Estimated by a model fitted to DFT

crystal, system, theory, "energy lowering upon pairing, Cl_i(-1) + Mn_i(+1) → Cl_i–Mn_i(0) [eV]"
α-Al2O3, "complex of an extra, interstitial Cl atom and a Mn atom at an interstitial site", ML-estimated HSE06, 1.41